Neural-network predictions:

## CrCo2Sn (R-3m)
ML-DFT (r2SCAN) results
CIELAB lightness L*: 77.2

## Pt2VGa (P4/mmm)
ML-DFT (r2SCAN) results
CIELAB lightness L*: 78.7